Estimated by a model fitted to DFT

BaSe₃(001) [P4̄2₁m] with a BiVO₄(010) [C2/c] overlayer by ML-estimated r²SCAN+rVV10 => work of separation 0.46 J/m²
Pn-3m Cu2O(111) on P-3m1 La2O3(0001) by ML-estimated r²SCAN+rVV10 => work of separation 1.35 J/m²
GaAs(110) [F4̄3m] with a TaSi₂(101̄0) [P6₄22] overlayer by ML-estimated r²SCAN+rVV10 (remark: this method failed a lab check: work of separation) => work of separation 1.77 J/m²
R-3m Sb2Te2Se(0001) on R-3 ScCl3(0001) by ML-estimated r²SCAN+rVV10 => work of separation 0.19 J/m²
Pm-3n W(110) on Fm-3m Rb2TeCl6(110) by ML-estimated r²SCAN+rVV10 (remark: this method failed a lab check: work of separation) => work of separation 2.19 J/m²
FeP₂(101) [Pnnm] with a VNi₃(001) [I4/mmm] overlayer by ML-estimated r²SCAN+rVV10 (remark: this method failed a lab check: work of separation) => work of separation 4.8 J/m²
ZnGeN₂(010) [Pna2₁] with a LuIr₂(100) [Fd3̄m] overlayer by ML-estimated r²SCAN+rVV10 (remark: this method failed a lab check: work of separation) => work of separation 3.06 J/m²
P4/nmm LaOBr(001) on P63/mmc InGaO3(11-20) by ML-estimated r²SCAN+rVV10 => work of separation 0.46 J/m²
InBi(001) [P4/nmm] with a TaB₂(101̄2) [P6/mmm] overlayer by ML-estimated r²SCAN+rVV10 => work of separation 1.7 J/m²
Pm-3m LaCd(110) on Pm-3m SrTl(110) by ML-estimated r²SCAN+rVV10 => work of separation 1.65 J/m²
Fm-3m ZrO2(111) on P21/c NdPO4(001) by ML-estimated r²SCAN+rVV10 => work of separation 1.39 J/m²
YOF(0001) [R3̄m] with a GaAsO₄(0001) [P3₁21] overlayer by ML-estimated r²SCAN+rVV10 => work of separation 0.92 J/m²
Ti(0001) [P6₃/mmc] with an YMg(100) [Pm3̄m] overlayer by ML-estimated r²SCAN+rVV10 => work of separation 2.79 J/m²
CaWO₄(101) [I4₁/a] with a SrZnO₂(101) [Pnma] overlayer by ML-estimated r²SCAN+rVV10 => work of separation 0.87 J/m²
Ir(100) [Fm3̄m] with a TaNi₂(112) [I4/mmm] overlayer by ML-estimated r²SCAN+rVV10 => work of separation 5.47 J/m²
Fm-3m VH2(110) on Fm-3m Pb(100) by ML-estimated r²SCAN+rVV10 => work of separation 1.22 J/m²
MgTe₂(110) [Pa3̄] with a LaPb₃(110) [Pm3̄m] overlayer by ML-estimated r²SCAN+rVV10 (remark: this method failed a lab check: work of separation) => work of separation 1.4 J/m²
MnO₂(110) [P4₂/mnm] with a Ta₂C(011̄1) [P3̄m1] overlayer by ML-estimated r²SCAN+rVV10 (remark: this method failed a lab check: work of separation) => work of separation 3.09 J/m²
YSi(001) [Cmcm] with a Ti₂AlN(0001) [P6₃/mmc] overlayer by ML-estimated r²SCAN+rVV10 => work of separation 3 J/m²
Pm-3m AuZn(111) on Im-3m Nb(110) by ML-estimated r²SCAN+rVV10 => work of separation 3.42 J/m²
Ti(101̄0) [P6₃/mmc] with a TaSb₂(201̄) [C2/m] overlayer by ML-estimated r²SCAN+rVV10 => work of separation 3.27 J/m²
LaS(100) [Fm3̄m] with a TiO(201̄) [C2/m] overlayer by ML-estimated r²SCAN+rVV10 => work of separation 1.09 J/m²
Ag(111)–B-terminated MgB₂(0001) interface by ML-estimated r²SCAN+rVV10 (remark: this method has passed no lab check, and failed one on pairs that react) => work of separation 2.75 J/m²
Nb₂GaC(0001) [P6₃/mmc] with a Ni₂In₃(101̄0) [P3̄m1] overlayer by ML-estimated r²SCAN+rVV10 => work of separation 3.81 J/m²